{"formula": "Al₄Hf₃C₆", "sg": "R3̄m", "case": "Al vacancy diffusion, path: the easiest", "xc": "ML-r2SCAN on a learned potential's paths", "E_m [eV]": 1.44}
{"formula": "SnTe₂Rh₂O₁₀", "sg": "P2₁", "xc": "ML-r2SCAN+rVV10", "G [GPa]": 80}
{"formula": "BiAuAs₂", "sg": "C2/m", "xc": "ML-r²SCAN", "bulk modulus B [GPa]": 61}
{"formula": "β-Al₁.₂₅Ga₀.₇₅O₃/β-Al₀.₅Ga₁.₅O₃ interface on a (2̄01) β-Al₀.₂₅Ga₁.₇₅O₃ substrate", "xc": "an ML model of a dielectric-dependent hybrid+SOC", "remark": "this method failed a lab check", "CBO (β-Al₀.₅Ga₁.₅O₃ − β-Al₁.₂₅Ga₀.₇₅O₃) [eV]": -0.71}
{"formula": "V₂Fe₆₂Si₆Ir", "sg": "I4/m", "xc": "ML-r²SCAN", "E_form [eV per atom]": -0.09}
{"formula": "cubic La(111)/cubic TaC(100), lattice match 2", "xc": "ML-r2SCAN+rVV10", "remark": "this method failed a lab check", "work per unit area to separate the interface into two free surfaces [J/m^2]": 2.48}
{"formula": "Mg₁₀Li₃Si₃O₁₆F₅", "sg": "Pnnm", "xc": "ML-r²SCAN", "hole effective mass m_h* [m₀]": 6.7}
{"formula": "Ag₂Na", "sg": "C2/m", "xc": "ML-r²SCAN", "estimated bandgap [eV]": 0.00}